ML estimates for possibly hypothetical materials.

ML-r2SCAN predicts that Ag4Ir6O19 [Imm2] has a shear modulus of elasticity of 76 GPa.